# Output of a DFT surrogate for possibly hypothetical materials (not first-principles results)

Ag1 Hf2 In5 Nd8 O24 (P-1); ML-DFT (r2SCAN); electronic permittivity by r2SCAN 4.47
Hf1 O8 Ti3 (Pbca); ML-DFT (r2SCAN); electronic permittivity by r2SCAN 6.19
H3 O12 Rb1 S3 Tl2 (P21/m); ML-hybrid DFT (HSE06); electronic permittivity 2.61
Al6 O12 S1 Sr4 (I-43m); ML-hybrid DFT (HSE06); electronic permittivity 2.61
Cd1 Li1 P1 (P4/nmm); ML-hybrid DFT (HSE06); electronic permittivity 9.2
Ca1 Li2 S4 Sn1 (I-42m); ML-DFT (r2SCAN); electronic permittivity by r2SCAN 4.76
Ni2OS (I-42d); ML-hybrid DFT (HSE06); electronic permittivity 7.89
B1 Bi1 Te2 (I-42d); ML-HSE06+D3; electronic permittivity 16.2
F6 V1 Zn2 (P42/mnm); ML-hybrid DFT (HSE06); electronic permittivity 2.35
Ca1 Mg5 N6 Nb2 O2 (Pc); ML-DFT (r2SCAN); electronic permittivity 6.24
Ag1 La1 Pb1 S1 Se3 Sr1 (P-1); ML-r2SCAN and r2SCAN+rVV10; electronic permittivity 7.79
Ca2 H1 Sb1 (Cmcm); ML-DFT (r2SCAN); electronic permittivity by r2SCAN 8.02